Surrogate-model predictions

With surrogate DFT-HSE06, we obtain for Si on Hf's site next to interstitial Be in HfO2 in Pca21 (remark: shallow levels aren't counted) a transition level ε(2+/0) measured from the VBM of 4.08 eV.
With ML-DFT-r2SCAN, we obtain for the nickel–vacancy pair moving on the silicon sublattice in 3C-silicon carbide (q=0) a migration barrier of 4.63 eV.
Calculations on interstitial Ga next to interstitial Li in beta-Ga2O3 in C2/m with surrogate DFT-HSE06 yield a pairing energy ((Ga_{i}-Li_{i})²⁺ from Ga_{i}⁺ + Li_{i}⁺, energy cost of separating the pair) of -0.13 eV.
With surrogate DFT-HSE06, we obtain for substitutional zinc on the aluminum site neighboring a vacant aluminum site in theta-alumina in C2/m, monoclinic a pairing energy ((Zn_{Al}-Va_{Al})³⁻ from Zn_{Al}⁻ + Va_{Al}²⁻, energy cost of separating the pair) of -0.66 eV.
With ML-DFT-HSE06, we obtain for substitutional niobium on the zirconium site neighboring nickel in an interstitial position in m-zirconia (remark: shallow levels aren't counted) a transition level ε(0/-) measured from the VBM of 4.38 eV.
With ML-estimated DFT-HSE06, we obtain for substitutional lithium on the boron site neighboring substitutional tin on the boron site in h-boron nitride in P63/mmc, hexagonal a pairing energy ((Li_{B}-Sn_{B})³⁻ from Li_{B}²⁻ + Sn_{B}⁻, energy cost of separating the pair) of -0.38 eV.
Calculations on Mn migration by the interstitial mechanism in Si2N2O in Cmc21 (orthorhombic, charge +3) with ML-estimated DFT-r2SCAN yield a migration barrier of 0.67 eV.
With ML-DFT-HSE06, we obtain for Bi on Si's site next to interstitial Na in diamond cubic Si in Fd-3m (remark: shallow levels aren't counted) a transition level ε(+/0) measured down from the CBM of 0.19 eV.
Calculations on substitutional silver on the indium site neighboring a vacant oxygen site in IGZO (InGaZnO4) in P2/m, monoclinic (atomically ordered alloy) with estimated DFT-HSE06 yield a pairing energy ((Ag_{In}-Va_{O})⁺ from Ag_{In}⁻ + Va_{O}²⁺, energy cost of separating the pair) of 1.31 eV.
With ML-estimated DFT-HSE06, we obtain for substitutional yttrium on the gallium site neighboring substitutional zinc on the gallium site in wurtzite gallium nitride (remark: shallow levels aren't counted) a transition level ε(0/-) measured down from the CBM of 2.8 eV.
Calculations on Ga on As's site next to Sc on Ga's site in zinc-blende GaAs in F-43m with ML-estimated DFT-HSE06 yield a pairing energy ((Ga_{As}-Sc_{Ga})⁻ from Ga_{As}⁻ + Sc_{Ga}⁰, energy cost of separating the pair) of 0.18 eV.
Calculations on substitutional rhenium neighboring beryllium in an interstitial position in germanium-I with ML-DFT-HSE06 yield a pairing energy ((Re_{Ge}-Be_{i})⁰ from Re_{Ge}⁰ + Be_{i}⁰, energy cost of separating the pair) of 0.95 eV.
Calculations on substitutional beryllium on the hafnium site neighboring substitutional tantalum on the zirconium site in ordered Hf0.5Zr0.5O2 in Pc, monoclinic (atomically ordered alloy) with estimated DFT-HSE06 yield a pairing energy ((Be_{Hf}-Ta_{Zr})⁻ from Be_{Hf}²⁻ + Ta_{Zr}⁺, energy cost of separating the pair) of 0.62 eV.